Estimated by a model fitted to DFT

According to ML-estimated r2SCAN+rVV10, D03-ordered Fe₃Al(111) on hexagonal GaS(0001) (remark: this method failed a lab check: work of separation) has an interfacial work of separation of 1.03 J/m^2.
At the ML-estimated r2SCAN+rVV10 level, tetragonal V₈N(100) on cubic TiN(100) shows an interfacial work of separation of 3.49 J/m^2.
According to ML-estimated r2SCAN+rVV10, hexagonal Nb₃S₄(101̄0) on wolframite-type ZnWO₄(010) (remark: this method failed a lab check: work of separation) has an interfacial work of separation of 1.18 J/m^2.
At the ML-estimated r2SCAN+rVV10 level, cubic CoAl(100) on rhombohedral CuGaO₂(011̄2) (remark: this method failed a lab check: work of separation) shows an interfacial work of separation of 2.31 J/m^2.
At the ML-estimated r2SCAN+rVV10 level, hexagonal Nb₅N₆(101̄2) on rhombohedral Ni₃C(011̄2) shows an interfacial work of separation of 2.95 J/m^2.
According to ML-estimated r2SCAN+rVV10, orthorhombic TiSi(210) on rhombohedral Ga₃PO₇(112̄0) (remark: this method failed a lab check: work of separation) has an interfacial work of separation of 2.19 J/m^2.
According to ML-estimated r2SCAN+rVV10, orthorhombic Zr₂Se(100) on cubic ZrB₁₂(110) has an interfacial work of separation of 2.76 J/m^2.
According to ML-estimated r2SCAN+rVV10, half-Heusler LiAlGe(110) on rhombohedral LaSb₅O₁₂(101̄4) has an interfacial work of separation of 1.7 J/m^2.